Working with ScSiTe3? Remember its ML-estimated total thermal conductivity is 1.47 W m⁻¹ K⁻¹.

Na6Cd3Ge3P8 features an ML-estimated E_g of 1.95 eV.

orthorhombic CsNi5Se3 (#51) features an ML-estimated highest phonon frequency of 7.48 THz.

It is well established that the ML-estimated electron effective mass of BiTe0.95Se0.05Cl is 0.164 m₀.

Table 1. Selected properties of HoS0.99O0.01. ML-estimated melting temperature T_m: 2626 K

Property summary for Cu0.9Mg0.1: ML-estimated heat conductivity, 150 W/m·K.

-- ML-estimated atomic volume Ω of K0.75Tl2.25GeO3NH2 is 15.78 Å³

Ba8Si30Al16 (Pm-3n) (room temperature) — ML-estimated lattice constant a: 8.24 Å